Rough figures, taken from calculations and perturbed at random.

Note that the approximate HSE06+SOC electron barrier from the first layer into the second for the In0.125Al0.875As/AlAs0.625Sb0.375 interface, strained to In0.875Al0.125P (001) is 0.21 eV.
With exchange and correlation described by approximate dielectric-dependent hybrid+SOC, the electron barrier from the first layer into the second for the SrZrO3/LaLuO3 interface, strained to LaLuO3 (001) (remark: this method failed a lab check: barrier for electrons) is about 1.5 eV.
In this work, the electron barrier from the first layer into the second for the Si0.65625Ge0.34375/Si0.375Ge0.625 interface, strained to Si (001) at the approximate HSE06+SOC level is about 0.32 eV.
The approximate HSE06+SOC data give the electron barrier from the first layer into the second for the Si0.75Ge0.25/Si0.125Ge0.875 interface, strained to Si0.75Ge0.25 (110) as about -0.1 eV.
The table lists the approximate HSE06+SOC electron barrier from the first layer into the second for the Ge/Si0.21875Ge0.78125 interface, strained to Ge (110) as about -0.12 eV.
Q: What is the approximate HSE06+SOC electron barrier from the first layer into the second for the Hg0.5625Cd0.0625Mg0.375Te/CdTe interface, strained to CdTe (110)? A: 0.48 eV.
For the Si/Si0.25Ge0.75 interface, strained to Si (001), the approximate HSE06+SOC electron barrier from the first layer into the second is 0.01 eV.
The approximate HSE06+SOC prediction for the electron barrier from the first layer into the second of the In0.5Ga0.5Sb/AlSb interface, strained to In0.5Ga0.5Sb (001) is about 0.64 eV.
For InP/In0.5625Ga0.4375As0.875P0.125 on InP(001), the approximate HSE06+SOC electron barrier from the first layer into the second is about -0.27 eV.
[approximate HSE06+SOC] The electron barrier from the first layer into the second for Al0.1875Ga0.8125As0.0625P0.9375/Al0.4375Ga0.5625As0.5P0.5 on Al0.3125Ga0.6875P(001) is about -0.13 eV.
The electron barrier from the first layer into the second obtained with approximate HSE06+SOC for the InAs0.375P0.625/In0.875Al0.0625Ga0.0625P interface, strained to InP (001) is 0.15 eV.
According to approximate HSE06+SOC, the electron barrier from the first layer into the second for the Al0.875Ga0.125Sb/Al0.25Ga0.75Sb interface, strained to GaSb (001) equals -0.4 eV.
The approximate dielectric-dependent hybrid+SOC electron barrier from the first layer into the second for the β-Al0.75Ga1.25O3/β-Ga2O3 interface, strained to β-Al0.75Ga1.25O3 (010) is -0.6 eV.
For β-AlGaO3/β-AlIn0.25Ga0.75O3 on β-Al0.5Ga1.5O3(010), the approximate dielectric-dependent hybrid+SOC electron barrier from the first layer into the second is about -0.8 eV.
